{"compound": "cubic Mo3Si (110)/orthorhombic PdP2O6 (010) contact", "method": "ML-r²SCAN+rVV10 with HSE06 band edges", "remark": "this method failed a lab check", "Φ_Bn [eV]": 2.09}
{"compound": "cubic LaMg2 (111)/monoclinic Y2SiO5 (10-1) contact", "method": "ML-r²SCAN+rVV10 with HSE06 band edges", "remark": "this method failed a lab check", "Φ_Bn [eV]": 1.31}
{"compound": "face-centered cubic Al (100)/NaCl-type LiI (110) contact", "method": "ML-r²SCAN+rVV10 with HSE06 band edges", "remark": "this method failed a lab check", "Φ_Bn [eV]": 2.69}
{"compound": "Pnma NiGe(011) on P63/mmc BaAgSb(0001)", "method": "ML-r²SCAN+rVV10 with HSE06 band edges", "remark": "this method failed a lab check", "Φ_Bn [eV]": 0.70}